ML estimates (not calculations):

cubic InAg4Np in F-43m was studied in ML-r2SCAN, where its intraband plasma frequency equals 1.53 eV.